Estimated by a model fitted to DFT

## Tl(0001) on MgB-ended MgB2(10−14) (aluminium diboride structure)
ML-r2SCAN+rVV10 results
remark: this method has passed no lab check, and failed one on pairs that react
W_sep: 1.3 J m⁻²

## monoclinic CuAl (11-2)/cubic Ni3Ge (110)
ML-r2SCAN+rVV10 results
W_sep: 4.6 J m⁻²

## cubic iron rhodium (100)/cubic SnF3 (100)
ML-r2SCAN+rVV10 results
remark: this method failed a lab check: work of separation
W_sep: 1.96 J m⁻²

## hexagonal zirconium monotelluride (11-20)/tetragonal TiGa3 (001)
ML-r2SCAN+rVV10 results
W_sep: 2.21 J m⁻²

## cubic rubidium hexachlorotellurate (100)/cubic bismuth silicon oxide (100)
ML-r2SCAN+rVV10 results
W_sep: 0.35 J m⁻²

## orthorhombic LaRh (010)/hexagonal niobium nitride (10-10)
ML-r2SCAN+rVV10 results
W_sep: 2.53 J m⁻²

## cubic nickel disilicide (110)/tetragonal Hf3Ge (100)
ML-r2SCAN+rVV10 results
W_sep: 3.47 J m⁻²

## strontium (001)–barium fluoride (111) (fluorite structure) interface
ML-r2SCAN+rVV10 results
remark: this method failed a lab check: a work of adhesion's change between two substrates
W_sep: 0.5 J m⁻²